Task: estimate the ML-r²SCAN+U result for Bi1 Cr2 O6 Y1 [R3, No. 146].
Answer: elastic constant C13 110 GPa

Q: What does ML-DFT-r2SCAN give for Ag2 Ba1 Sn2 Sr2 [R-3m, No. 166]?
A: The elastic constant C13 is 17 GPa.

Task: estimate the ML-DFT-r2SCAN result for Al2 O4 Sr1 [P1, No. 1].
Answer: elastic constant C13 57 GPa

Task: estimate the ML-DFT-r2SCAN result for As3 Er5 [P6_3/mcm, No. 193].
Answer: elastic constant C13 43 GPa